Every entry in this file is a machine-learned estimate of what the listed functional would return, not a calculated or measured result. Some random noise has been added.

The ML-estimated HSE result for the complex binding energy for neutral defects (positive means attraction) of a vacancy of Ge next to Ru on Ge's site in diamond-cubic Ge (Fd-3m) is about 1.7 eV.
For Ta(110) deposited over Cl at 5.6 atoms per nm² on TiN(001) (remark: this method has passed no lab check, and failed one on pairs that react), we find the ML-estimated r2SCAN+rVV10 relaxed separation work to be about 0.59 J m-2.
In the ML-estimated r2SCAN+rVV10 description of the CuPd(110)/Mo2N(001) junction incorporating 8.3e14 Mg atoms per square centimetre (remark: this method has passed no lab check, and failed one on pairs that react), the separation energy per unit area (after relaxation, impurity kept on the side that minimizes the energy) is 3.02 J m-2.
If ML-estimated r²SCAN is used for Ga substituting for Si in the interfacial region of ZrGe2/Si(100) (remark: an idealized interface), the resulting segregation energy per dopant atom is -0.99 eV.
Turning to Cd on Al's site next to N on O's site in α-Al2O3 (R-3c), the ML-estimated HSE association energy (energy released on pairing) for neutral pair from neutral constituents amounts to about 0.46 eV.
We report the ML-estimated HSE pair binding energy (energy of the isolated neutral defects minus that of the neutral pair) for one Al atom adsorbed on the sheet directly beside Ba substituting for Mo in 1L MoS2 as 2.1 eV.
For reference, the ML-estimated r²SCAN interfacial segregation energy for an interface between HfN and SiGe(110) containing N occupying one Si site (remark: an idealized interface) is -2.05 eV.
Q: What is the ML-estimated HSE binding energy (positive if they attract) (between neutral defects) for a N_P-H_P pair in 3C-GaP? A: about 0.2 eV.
Q: What is the ML-estimated r²SCAN energy of segregation (dopant at the optimal interface site minus dopant in the semiconductor) for a single Mo interstitial at the buried interface of Ti2Pd-covered Ge(111) (remark: an idealized interface)? A: -2.65 eV.
For the E_bind for neutral defects (isolated defects minus complex) of interstitial Au next to interstitial Na in Si2N2O (Cmc21), ML-estimated HSE yields 3.29 eV.
[ML-estimated HSE] The E_bind for neutral defects (isolated defects minus complex) for a vacancy of As next to Cl on As's site in cubic BAs (F-43m) is 1.58 eV.
The ML-estimated HSE data give the binding energy of the added interstitial for diamond-cubic Ge (Fd-3m) containing interstitial Au attached to a cluster of three Te substituted next to a vacancy (remark: all defects neutral) as 2.1 eV.
